Machine-learning estimates, not calculations

R3m GeTe(11-20) on I41/amd CaCrO4(101)
functional: ML-r²SCAN+rVV10
ideal work of separation: 0.36 J/m^2

P43212 Y2Ge2O7(001) on Fm-3m TmN(100)
functional: ML-r²SCAN+rVV10
ideal work of separation: 1.23 J/m^2